About these data: all values are estimated by a machine-learned model of the named method and are neither calculated nor measured. Some random noise has been added.

Applied to a film of Fe(110) on La-ended La2SiO5(010) (X1 oxyorthosilicate structure) with Cl at 1/3 monolayer coverage at the interface (remark: not checked against measurements), ML-r2SCAN gives the relaxed work of separation (cost per unit area of detaching the film, with the impurity on the more favourable face) as 0.3 J/m2.
Property: relaxed adhesion energy (work per area to split the interface, minimized over which surface keeps the impurity); system: CuPd(110) deposited over a sheet density of 1.9e14 N atoms per cm² on SiO2(111) (α-cristobalite structure) (remark: not checked against measurements); ML-r2SCAN value: 0.40 J/m2.
Entry for Ta(110) deposited over an amount of H equivalent to 0.38 ML on rhombohedral trifluoride-type AlF3(10-10) (remark: this method failed a lab check: a work of adhesion's change between two substrates): ML-r2SCAN+rVV10 work of separation (relaxed, with the impurity staying on whichever surface gives the lower energy) = 1.0 J/m².
What does ML-r2SCAN give for the relaxed work of separation (cost per unit area of detaching the film, with the impurity on the more favourable face) of W(110) on HfC(001) (rock salt structure) with 1.0e15 atoms/cm² of C between them (remark: not checked against measurements)? 2.7 J/m2.
Result for the Sb(0001)/S-ended 211 MAX-type Ti2SC(0001) junction incorporating P impurities at 3.8e14 cm⁻² (remark: this method has passed no lab check, and failed one on pairs that react), ML-r2SCAN+rVV10 level, interfacial work of separation (both surfaces relaxed, impurity retained by the one that binds it more strongly): about 0.5 J/m2.
The ML-r2SCAN functional places the relaxed interfacial work of separation for Cr(110) bonded to fluorite-type CaF2(111) with 0.19 ML of H in between (remark: not checked against measurements) at 0.61 J/m2.
Based on ML-r2SCAN, the relaxed work of adhesion for the Cd(0001)-on-LiTaO3(11-20) (lithium niobate structure) interface carrying Cr at 0.82 monolayer coverage (remark: not checked against measurements) is estimated at 1.06 J/m2.
In ML-r2SCAN, the work of adhesion (energy per area to part the interface into relaxed surfaces, leaving the impurity where the energy is lower) associated with an overlayer of CuAu(101) on YB6(111) (calcium hexaboride structure) with Zr at a dose of 6.1e14 cm^-2 at the buried interface (remark: not checked against measurements) is about 2.33 J/m2.
With the ML-r2SCAN functional, the relaxed film-substrate work of separation for Pd(001)/rutile-type RuO2(101) with 2.1 atoms/nm² of C between film and substrate (remark: not checked against measurements) works out to about 1.3 J/m².
The short answer is that the ML-r2SCAN relaxed interfacial work of separation for ZrN(001) (rock salt structure) coated with Ag(111), with H at a dose of 8.6e14 cm^-2 at the boundary (remark: not checked against measurements) is 1.2 J/m².
